Estimated by a model fitted to DFT

Formula	Symmetry	Case	Functional	Remark	Result
monoclinic ZrO2	-	Sc on Zr's site next to interstitial Fe	ML-predicted HSE06	shallow levels aren't counted	ε(0/-1) referenced to the valence band edge 3.98 eV
zinc-blende GaSb	-	complex of Be occupying one Ga site and substitutional Y on the Ga site at nearest-neighbour separation	ML-estimated HSE06	-	binding energy with the Fermi level at the valence band's top 0.12 eV
HfZrO4	Pc	Ta-on-Zr substitution directly beside As at a site normally held by O, an ordered alloy	surrogate HSE06	shallow levels aren't counted	thermodynamic charge transition level (+4/+2) from the valence band 2 eV
rutile SnO2	-	V_O-Co_i complex	estimated HSE06	-	energy lowering upon pairing, v_O(+2) + Co_i(+3) → v_O–Co_i(+5) -1.73 eV
sphalerite (ZnS)	-	1NN complex of a single O atom replacing S with Ge substituting for Zn	ML-estimated HSE06	shallow levels aren't counted	+2/0 level relative to the VBM 1.54 eV
monoclinic HfO2	-	Be on Hf's site next to Zr on Hf's site	estimated HSE06	shallow levels aren't counted	0/-2 level below the conduction band minimum 4.29 eV
InGaZnO4	P2/m	nearest-neighbor pair of an O_i interstitial and aluminum in place of one indium atom, an ordered alloy	estimated HSE06	-	binding energy in the neutral charge state 0.4 eV
wurtzite AlN	-	arsenic at a nitrogen site next to manganese replacing an aluminum atom	surrogate HSE06	shallow levels aren't counted	(0/-1) level measured from the valence band maximum 3.01 eV
GaP	F-43m	As_int [-1], zinc-blende	surrogate r2SCAN	-	migration barrier 0.8 eV
β-Ga2O3	-	1NN complex of interstitial O with one Li atom in place of a host Ga atom	estimated HSE06	-	binding energy in the neutral charge state 2.1 eV
2H-MoS2	P63/mmc	In on Mo's site next to Si on S's site	surrogate HSE06	shallow levels aren't counted	transition level above valence band (0/-1) 0.24 eV
diamond	-	O on C's site next to Ti on C's site	surrogate HSE06	-	binding energy with pair and constituents neutral 3.63 eV
ZnTe	F-43m	hafnium migration by the interstitial mechanism, zinc-blende, charge +1	surrogate r2SCAN	-	migration energy 1.66 eV
α-quartz SiO₂	P3₂21	F atom occupying an O lattice site adjacent to a vanadium interstitial	surrogate hybrid DFT (HSE06)	shallow levels aren't counted	(+3/+2) defect level above the top of the valence band 2.36 eV
zinc-blende SiGe	F-43m	complex of a Sc_Ge substitution and a V_Si vacancy, an ordered alloy	ML-estimated HSE06	shallow levels aren't counted	transition level above valence band (-1/-2) 0.69 eV
alpha-quartz GeO2	P3121	one In atom in place of a host Ge atom immediately neighbouring I at a site normally held by O	ML-HSE06	-	charge-conserving binding energy for I_O(+1) + In_Ge(-1) → I_O–In_Ge(0) 1.37 eV
wurtzite ZnO	-	1NN complex of a single Na atom replacing Zn with one C atom in place of a host Zn atom	ML-HSE06	-	binding energy (positive if they attract) (between neutral defects) 3.44 eV
tungstenite (WS2)	P63/mmc	As_W-Re_W complex	ML-predicted HSE06	-	charge-neutral pair binding energy 1.29 eV
zinc-blende CdTe	F-43m	Br in place of one Te atom next to Y at a Cd site	ML-predicted HSE06	shallow levels aren't counted	thermodynamic +2/0 level above the valence band 1.36 eV
bulk hexagonal BN	-	nearest-neighbor pair of an extra, interstitial N atom and Ti in place of one B atom	estimated HSE06	-	fixed-charge binding energy for Ti_B(0) + N_i(-1) → Ti_B–N_i(-1) 2.56 eV
c-In2O3	-	nearest-neighbour pair of substitutional B on the In site and the B_In substitutional defect	ML-estimated HSE06	shallow levels aren't counted	thermodynamic +2/+1 level above the valence band 0.58 eV
fluorite CaF2	-	Ge_Ca + V_Ca complex carrying total charge 0	ML-HSE06	-	migration barrier 1.91 eV
MgO	Fm-3m	+1 state of Cl on interstitial sites, rock-salt	ML-predicted r2SCAN	-	migration barrier 1.47 eV
beta-Si3N4	-	substitutional calcium on the silicon sublattice next to hafnium in place of one silicon atom	surrogate HSE06	shallow levels aren't counted	0/-1 level relative to the VBM 1.45 eV
YF3	Pnma	interstitial Ge diffusion, orthorhombic, charge +4	surrogate r2SCAN	-	long-range migration barrier 1.99 eV
zinc-blende InP	-	Be at an interstitial site as a nearest neighbour of an interstitial K atom	ML-predicted HSE06	-	association energy for Be_i(0) + K_i(+1) → Be_i–K_i(+1) 0.28 eV
cubic Y2O3	-	C on O's site next to Cu on Y's site	surrogate HSE06	-	binding energy for E_F pinned at the conduction band's bottom -0.59 eV
2H-WSe2	P63/mmc	nearest-neighbor pair of interstitial Na and S in place of one Se atom	ML-estimated HSE06	-	neutral-state association energy -0.03 eV
bixbyite Sc2O3	-	interstitial manganese beside a La_Sc substitution	estimated HSE06	shallow levels aren't counted	transition level above valence band (+4/+3) 0.95 eV
diamond-cubic Ge	Fd-3m	one In atom in place of a host Ge atom next to the Zn_Ge substitutional defect	ML-predicted HSE06	shallow levels aren't counted	E(-1/-2) − E_VBM 0.33 eV
wurtzite GaN	-	Lu on Ga's site next to Zn on Ga's site	ML-estimated HSE06	-	binding energy (attraction positive) for Lu_Ga(0) + Zn_Ga(0) → Lu_Ga–Zn_Ga(0) 0.11 eV
rutile TiO2	P42/mnm	complex of an extra, interstitial H atom and a Li_i interstitial	ML-predicted HSE06	shallow levels aren't counted	E_C − ε(+2/+1) 0.15 eV